- RhGa/CdSe (10-10) interface: ML-r²SCAN specific interface energy γi 1.0 J/m2
- non-crystalline As0.17Se0.62S0.21: ML-r2SCAN+D3 (remark: a learned potential made the glass) formation energy per atom (ΔEf) 0.1 eV per atom
- V2Se3 homobilayer: ML-r2SCAN+rVV10 (remark: this method failed a lab check) work of adhesion 0.34 J/m2
- Ca3Y2Sb4 (space group R3): ML-r²SCAN static dielectric constant ε0 24